a-SiO$_2$/a-HfO$_2$ interface with Sm–V oxide interlayer (cation ratio 75:25) by ML-r²SCAN (remark: a learned potential made the glass; this method failed a lab check; the HfO2 is largely crystalline) → ΔV$_T$ -0.378 V
a-SiO$_2$/a-HfO$_2$ interface with Mg–Yb oxide interlayer (cation ratio 50:50) by ML-r²SCAN (remark: a learned potential made the glass; this method failed a lab check; the HfO2 is largely crystalline) → ΔV$_T$ -0.306 V
a-SiO$_2$/a-HfO$_2$ interface with Be–Nd oxide interlayer (cation ratio 75:25) by ML-r²SCAN (remark: a learned potential made the glass; this method failed a lab check; the HfO2 is largely crystalline) → ΔV$_T$ -0.143 V
a-SiO$_2$/a-HfO$_2$ interface with Nb–Ag oxide interlayer (cation ratio 75:25) by ML-r²SCAN (remark: a learned potential made the glass; this method failed a lab check; the HfO2 is largely crystalline) → ΔV$_T$ -0.443 V